Estimates for ideal, clean interfaces

We ran ML-estimated r2SCAN+rVV10 on cubic Pt(111) on top of hexagonal AuSn(10-10) and found that its work of separation is 2.47 J/m². When Cu(001) in contact with TiSi2(111) (C49 structure) is calculated with ML-estimated r2SCAN+rVV10 (remark: this method has passed no lab check, and failed one on pairs that react), the work of separation is 2.88 J/m². We ran ML-estimated r2SCAN+rVV10 on W(111) [Pm-3n] on top of rhombohedral HgIn(10-14) and found that its work of separation is 3.19 J/m². When tetragonal Zr5Te4(100) on top of cubic Pd3Sn(110) is calculated with ML-estimated r2SCAN+rVV10, the work of separation is 1.72 J/m². We ran ML-estimated r2SCAN+rVV10 on TiSi2(010) [Fddd] on top of hexagonal CdS(0001)A (remark: this method failed a lab check: work of separation) and found that its work of separation is 1.3 J/m². We ran ML-estimated r2SCAN+rVV10 on cubic Co(110) on top of tetragonal TbPO4(100) (remark: this method failed a lab check: work of separation) and found that its work of separation is 1.06 J/m². When cubic YMg(100) on top of cubic BaSe(100) is calculated with ML-estimated r2SCAN+rVV10 (remark: this method failed a lab check: work of separation), the work of separation is 0.78 J/m². When orthorhombic ZrSi2(010) on top of hexagonal Ru(0001) is calculated with ML-estimated r2SCAN+rVV10, the work of separation is 5.16 J/m². When orthorhombic PbCl2(001) on top of cubic PbSe(111) is calculated with ML-estimated r2SCAN+rVV10, the work of separation is 0.34 J/m². We ran ML-estimated r2SCAN+rVV10 on cubic Al(111) on top of rhombohedral GaF3(10-14) (remark: this method failed a lab check: work of separation) and found that its work of separation is 1.09 J/m². When rhombohedral Ba2PCl(10-14) on top of cubic GaP(110) is calculated with ML-estimated r2SCAN+rVV10, the work of separation is 0.78 J/m². When trigonal Ti2O(10-10) on top of hexagonal Cd(10-11) is calculated with ML-estimated r2SCAN+rVV10, the work of separation is 2.99 J/m². When cubic CoSi2(111) on top of hexagonal Ta4AlC3(0001) is calculated with ML-estimated r2SCAN+rVV10, the work of separation is 4.38 J/m². When tetragonal WSi2(101) on top of cubic C(110) is calculated with ML-estimated r2SCAN+rVV10 (remark: this method failed a lab check: work of separation), the work of separation is 4 J/m². We ran ML-estimated r2SCAN+rVV10 on orthorhombic Ti9Se2(010) on top of cubic GaN(110) (remark: this method failed a lab check: work of separation) and found that its work of separation is 2.2 J/m². When tetragonal PdHg(101) on top of orthorhombic AlO2H(100) is calculated with ML-estimated r2SCAN+rVV10 (remark: this method failed a lab check: work of separation), the work of separation is 0.36 J/m². When monoclinic Ba2Bi2O5(100) on top of orthorhombic AlGaN2(110) [wurtzite (10-10)] is calculated with ML-estimated r2SCAN+rVV10, the work of separation is 0.95 J/m². We ran ML-estimated r2SCAN+rVV10 on orthorhombic CuSe2(001) on top of orthorhombic Ru5Si3(100) and found that its work of separation is 2.79 J/m². We ran ML-estimated r2SCAN+rVV10 on monoclinic CoGe(001) on top of rhombohedral CsICl2(01-12) (remark: this method failed a lab check: work of separation) and found that its work of separation is 1.29 J/m². We ran ML-estimated r2SCAN+rVV10 on hexagonal Nb3Se4(10-10) on top of SiO2(001) [P41212] (remark: this method failed a lab check: work of separation) and found that its work of separation is 1.38 J/m². We ran ML-estimated r2SCAN+rVV10 on orthorhombic Cr3C2(001) on top of cubic SrTiO3(100) (remark: this method failed a lab check: work of separation) and found that its work of separation is 3.11 J/m². We ran ML-estimated r2SCAN+rVV10 on orthorhombic OsP2(101) on top of orthorhombic Ba3P4(110) and found that its work of separation is 1.3 J/m². When Pnma Pt3Ge2(001) on Pnnm Bi2O2S(110) is calculated with ML-estimated r2SCAN+rVV10 (remark: this method failed a lab check: work of separation), the work of separation is 0.87 J/m². When P63/mmc Tc(0001) on P63/mmc Ru2B3(10-11) is calculated with ML-estimated r2SCAN+rVV10, the work of separation is 4.9 J/m².